Task: estimate the ML-r2SCAN with HSE06 band edges result for interstitial H in HgCdO2 (R-3m) (remark: further charges may be stable).
Answer: (+1/0) charge transition level above the VBM 1.81 eV

Task: estimate the ML-hybrid DFT (HSE06) result for an iridium-on-zinc substitution in Zn3Te2Se (Cc) (remark: further charges may be stable).
Answer: (+1/0) charge transition level above the VBM 0.39 eV

Task: estimate the ML-hybrid DFT (HSE06) result for an antimony-on-germanium substitution in CsGeTaS5 (P-1) (remark: further charges may be stable).
Answer: (+1/0) charge transition level above the VBM 1.28 eV

Q: What does ML-hybrid DFT (HSE06) give for Li on P's site in LiPSe2 (Cc) (remark: further charges may be stable)?
A: The (+1/0) charge transition level above the VBM is 0.40 eV.

Task: estimate the ML-DD-RSH-CAM result for scandium on the lanthanum site in ScLa3O6 (Cmc21) (remark: further charges may be stable).
Answer: (+1/0) charge transition level above the VBM 1.70 eV

Q: What does ML-hybrid DFT (HSE06) give for a vacant beryllium site in BeBa32Te30O4 (P2) (remark: further charges may be stable)?
A: The (+1/0) charge transition level above the VBM is 0.40 eV.

Task: estimate the ML-DD-RSH-CAM result for a vacant sulfur site in Ir2GaBiS6 (P21/m) (remark: further charges may be stable).
Answer: (+1/0) charge transition level above the VBM 0.17 eV

Q: What does ML-DD-RSH-CAM give for nitrogen on the indium site in Al7InN8 (Cm) (remark: further charges may be stable)?
A: The (+1/0) charge transition level above the VBM is 2.75 eV.